# Estimates from a network trained on simulations

ML-DFT-r2SCAN run on tetragonal Mn2Mg in P4/nmm finished: lowest plasmon energy ħω_pl = 13.3 eV